Estimates, from a fitted model

Columns: ML-estimated E_g [eV]; ML-estimated bulk modulus K [GPa]; ML-estimated volume per atom V₀ [Å³/atom]
Co0.96Ni0.04F2 | 5.47 106 11.6
AgSb0.15Bi0.85PbSe3 | 0.45 47.1 26
CeNO | 1.90 161 13.7
MgLu8O13 | 5.87 158 13.6
Zn6NbBe2LuO12 | 3.49 150 11.2
Rb3Cu2Bi5S8.5Se1.5 (space group No. 58) | 0.76 37.6 26
ZnRbSbSe3 | 1.75 19.8 30
H2Cd3S4O12 | 5.11 32.9 13.4
BiNiSO | 0.77 81 16.3
Y4SnS4O4 | 2.34 101 17.7
Cs2SnI0.59Br5.41 | 2.34 11.5 37
MgPbSF | 1.92 60 19.0
GaAs0.96Bi0.04 | 1.13 73 23
Cu6PClO5 | 2.59 85 13.0
Dy3KSi2O8F2 | 6.83 112 13.2
Cu1.85Mg0.6336Zn0.0264Cd0.44SnS4.1 | 1.46 67 21
CsPbBr2.3Cl0.7 | 2.46 16.1 38
Zn1.04Sn0.0155Cu2.03Ge0.66Si0.2945Se4 | 1.49 69 22
In0.09Al0.91As0.1P0.9 | 2.33 83 21
Ba2K3LiS5 | 2.65 29.0 28
Ba3Na3Mg4V7O26 | 3.18 70 13.4
Sb0.1TePb0.9 | 0.26 40.5 33
Rb2TeBr4I2 | 1.67 14.7 38
KCd0.1Zn1.9BBr2O3 | 5.86 26.9 22
SnPb0.9Cu0.1N2 | 1.24 105 15.1
SbBPt | 0.91 161 16.2
LaLiGeS4 | 3.18 42.2 22
AgHgSbSe3 | 1.20 30.9 25
SrGa2S3.68Se0.32 | 3.65 44.3 24
Sr1.8Ba0.2CuWO6 | 2.44 135 12.6
Tb4SnS4O4 | 2.17 103 17.6
TiC3.95Cl0.05O4 | 2.82 29.6 15.0